Estimates for ideal, clean interfaces

At the ML-predicted r²SCAN+rVV10 level, hexagonal Cr<sub>2</sub>AlC(0001) covered by trigonal Ti<sub>2</sub>O(0001) shows a work of separation of 5.9 J/m².
According to ML-predicted r²SCAN+rVV10, orthorhombic CaH<sub>2</sub>(001) covered by hcp Os(10-10) (remark: this method failed a lab check: work of separation) has a work of separation of 1.9 J/m².
At the ML-predicted r²SCAN+rVV10 level, CaCu5-type YCo<sub>5</sub>(11-21) covered by hexagonal TaB<sub>2</sub>(10-11) shows a work of separation of 4 J/m².
At the ML-predicted r²SCAN+rVV10 level, Pm-3m AuZn(100) on P6322 Ni3N(11-21) shows a work of separation of 3.3 J/m².
At the ML-predicted r²SCAN+rVV10 level, Pm-3m YbHg(110) on P-31c Ti6O(0001) shows a work of separation of 2.9 J/m².
At the ML-predicted r²SCAN+rVV10 level, trigonal AgScSe<sub>2</sub>(10-10) covered by Heusler Co<sub>2</sub>FeSi(111) (remark: this method failed a lab check: work of separation) shows a work of separation of 2.3 J/m².
At the ML-predicted r²SCAN+rVV10 level, hexagonal VB<sub>2</sub>(10-11) covered by tetragonal V<sub>3</sub>B<sub>2</sub>(110) shows a work of separation of 5.7 J/m².
According to ML-predicted r²SCAN+rVV10, orthorhombic Zn<sub>2</sub>SnO<sub>4</sub>(100) [spinel (110)] covered by cubic AuZn(110) (remark: this method failed a lab check: work of separation) has a work of separation of 1.6 J/m².
According to ML-predicted r²SCAN+rVV10, cubic MgSe<sub>2</sub>(100) covered by chalcopyrite AgInTe<sub>2</sub>(001) has a work of separation of 0.4 J/m².
At the ML-predicted r²SCAN+rVV10 level, cubic Na<sub>2</sub>Se(111) covered by cubic ScPt(110) (remark: this method failed a lab check: work of separation) shows a work of separation of 0.5 J/m².
According to ML-predicted r²SCAN+rVV10, I4/mcm W2B(211) on P4/nmm AgLaOS(001) (remark: this method failed a lab check: work of separation) has a work of separation of 2.3 J/m².
At the ML-predicted r²SCAN+rVV10 level, WC-type MoP(10-10) covered by cubic LaSn<sub>3</sub>(110) shows a work of separation of 1.9 J/m².
At the ML-predicted r²SCAN+rVV10 level, Pm-3m ScPt3(111) on R-3 CaSnO3(0001) (remark: this method failed a lab check: work of separation) shows a work of separation of 1.5 J/m².
At the ML-predicted r²SCAN+rVV10 level, orthorhombic Y<sub>4</sub>C<sub>5</sub>(110) covered by cubic HfN(100) shows a work of separation of 2 J/m².
According to ML-predicted r²SCAN+rVV10, trigonal BaMg<sub>2</sub>As<sub>2</sub>(0001) covered by rhombohedral GeSb<sub>2</sub>Te<sub>4</sub>(0001) has a work of separation of 0.6 J/m².
According to ML-predicted r²SCAN+rVV10, tetragonal CuAlSe<sub>2</sub>(110) covered by cubic CsH(110) has a work of separation of 0.6 J/m².
According to ML-predicted r²SCAN+rVV10, cubic YMg(100) covered by orthorhombic FeB(001) has a work of separation of 2.7 J/m².
At the ML-predicted r²SCAN+rVV10 level, tetragonal Sn(110) covered by hexagonal ZrB<sub>2</sub>(10-11) shows a work of separation of 1.9 J/m².
At the ML-predicted r²SCAN+rVV10 level, trigonal MgI<sub>2</sub>(0001) covered by marcasite-type CuSe<sub>2</sub>(010) (remark: this method failed a lab check: work of separation) shows a work of separation of 0.2 J/m².
At the ML-predicted r²SCAN+rVV10 level, fcc Co(110) covered by rhombohedral LaCuO<sub>3</sub>(11-20) shows a work of separation of 3.1 J/m².
At the ML-predicted r²SCAN+rVV10 level, Pm-3m MgPd(100) on R-3m Bi2Te2S(0001) (remark: this method failed a lab check: work of separation) shows a work of separation of 1.2 J/m².
According to ML-predicted r²SCAN+rVV10, the Sb(0001)/TaB(111) interface (remark: this method has passed no lab check, and failed one on pairs that react) has a work of separation of 1.5 J/m².
According to ML-predicted r²SCAN+rVV10, TiO<sub>2</sub>(101) (I4<sub>1</sub>/amd) covered by hexagonal Zr(0001) (remark: this method failed a lab check: work of separation) has a work of separation of 2.8 J/m².
At the ML-predicted r²SCAN+rVV10 level, I4/mcm CuAl2(101) on I41/amd YSi2(001) shows a work of separation of 2.4 J/m².